1. Al alloyed with N (T = 400 K): ML-r2SCAN free energy of grain boundary segregation -0.4 eV
2. Na8Al6HSi6O26Cl in P1, (1-10) surface: ML-r2SCAN E_surf 1.1 J m-2
3. ordered Sc0.25In0.75N in Cm, nitrogen antisite on the indium site (N_In): ML-r²SCAN with HSE06 band edges (remark: further charges may be stable) trap level Et − Ev (0/−) 1.8 eV
4. Al-terminated Nb2AlC(0001) covered by Cu(111): ML-r²SCAN+rVV10 (remark: this method failed a lab check) ideal work of separation (W_sep) 3.5 J m-2
5. 1L-ZrS2 supported on CoSi2(111): ML-r²SCAN+rVV10 with HSE06 band edges (remark: this method failed a lab check) φBn 0.4 eV
6. SrCaAl4O8 in P21: ML-r²SCAN+rVV10 incompressibility 98 GPa
7. cubic Nb3Ge(110) on a cubic Rb2TeCl6(100) substrate: ML-r²SCAN+rVV10 (remark: this method failed a lab check) separation work 1.4 J m-2
8. monolayer antimonene on AuAl2(111): ML-r²SCAN+rVV10 with HSE06 band edges (remark: this method failed a lab check) φBn 0.7 eV
9. P63/mmc GaS(0001) on R-3m BaSiF6(11-20): ML-r²SCAN+rVV10 (remark: this method failed a lab check) separation work 0.2 J m-2
10. AgInP2O7 in P21/c, O vacancy: ML-DD-RSH-CAM (remark: further charges may be stable) trap level Et − Ev (+/0) 3.2 eV
11. In0.4375Ga0.5625As/In0.4375Al0.5625P0.625Sb0.375 on CdSe(001): ML-HSE06+SOC (remark: this method failed a lab check) ΔEv (In0.4375Ga0.5625As relative to In0.4375Al0.5625P0.625Sb0.375) 0.1 eV
12. hexagonal YCu5(10-10) on a rhombohedral ZnPdF6(0001) substrate: ML-r²SCAN+rVV10 (remark: this method failed a lab check) separation work 6.1 J m-2
13. ordered Mg0.25Cd0.25Zn0.5Se in I-42m: ML-HSE06 high-frequency dielectric constant 5.6
14. Ni2Ga3 on InGaAs2(110): ML-r2SCAN interfacial energy 1.0 J m-2
15. amorphous Hf54Nb26Al20 oxide: ML-r²SCAN+rVV10 (remark: a learned potential made the glass) mass density 7.1 g cm⁻³
16. amorphous 88.3SiO2·11.7La2O3: ML-r2SCAN (remark: a learned potential made the glass) ΔE_form -3.1 eV per atom